{"compound": "Ba3SiO5", "space_group": "I4/mcm", "system": "F on O's site, in the growth that favours it most", "method": "ML-r2SCAN with HSE06 band edges", "remark": "further charges may be stable", "formation energy ΔEf with the Fermi level at the center of the bandgap [eV]": -0.53}